Rough figures, taken from calculations and perturbed at random

When the magnesium–boron complex (Mg_{Si}–B_{C}) in 4H-silicon carbide (No. 186) is calculated with approximate HSE06 hybrid DFT (remark: B_C–Mg_Si can rearrange into a lower defect), the trap depth Ec − Et (3-/2-) is -0.39 eV.

We ran approximate HSE06 hybrid DFT on Be on Al's site next to Y on Al's site in wurtzite AlN (P63mc) (remark: the host may rearrange around Be_Al–Y_Al(+1)) and found that its trap depth Ec − Et (0/+) is 5.55 eV.